Estimates, from a fitted model

Columns: ML-estimated thermionic work function [eV]; ML-estimated volume per atom [Å^3]; ML-estimated enthalpy of formation [eV/at.]; ML-estimated coefficient of thermal conductivity [W m⁻¹ K⁻¹]
CuCNO = 5.28 13.97 -0.30 2.16
La0.64Sr0.36B6 = 2.56 10.22 -0.48 50
Pd0.873Ag0.097O2 = 6.36 11.40 -0.39 10.7
Mg1.4Sn0.6N2 = 4.46 12.19 -0.66 14.6
La0.96Mg0.04Ga5.87 = 4.01 20.3 -0.36 19.4
SrH4(BrSe)2 = 4.63 20.8 -0.87 0.88
Ca2Ru3Se6S2 = 4.66 20.4 -0.89 1.88
CeS6 (Pm-3m) = 4.70 24.3 -0.91 1.60
Y0.43Ba2.57Mn2O7 = 4.03 13.92 -2.73 1.50
SnH6NO3F = 4.96 8.92 -1.12 1.36
LaAl6 = 3.86 20.4 -0.30 40.9
PdNiS2 = 5.36 15.65 -0.46 5.5
rubidium tin trichloride = 4.63 32.2 -1.59 0.65
TlBi0.8Sb0.2Te2 = 4.76 33.5 -0.25 0.81
La0.11Sr0.89B6 = 2.93 10.62 -0.46 19.1
TiEr2 = 3.28 25.9 -0.05 9.3
PtSr = 2.74 26.0 -0.76 38.4
Sb1.5Bi0.5Pd5 = 4.65 16.84 -0.45 11.7
V2GeTe4 = 4.77 24.2 -0.42 1.38
Sr0.8Re0.2Si4 = 3.95 19.48 -0.21 6.8
Al5Ge3 = 4.31 18.86 -0.07 25.9
V3FeO9 = 5.87 13.87 -2.20 2.73
ZnCo10P3 = 4.55 11.32 -0.36 2.18
HgMoSe3 = 5.11 23.1 -0.46 1.39
EuCr3 = 3.26 17.62 0.11 6.3
Ca3BaO (Pm-3m) = 2.75 33.1 -1.27 15.5
TlBi0.17Sb0.83Te2 = 4.76 32.8 -0.23 0.79
CaTa6 = 3.20 19.71 0.08 15.8
ZrS0.62Se1.38 = 5.28 24.3 -1.59 5.4
Cs3La2Br9 = 3.88 37.9 -2.26 0.50
BaCoSF (P4/nmm) = 3.34 18.97 -2.23 2.08
SiCSe = 4.92 19.33 -0.16 15.7